Surrogate-model predictions

| compound | theory | remark | work of separation per unit area [J/m2] |
|---|---|---|---|
| cubic gallium nitride (110) grown on orthorhombic BeO2H2 (001) | surrogate r2SCAN+rVV10 | - | 1.96 |
| tetragonal hafnium dihydride (101) grown on orthorhombic TaVO5 (100) | surrogate r2SCAN+rVV10 | this method failed a lab check: work of separation | 1.41 |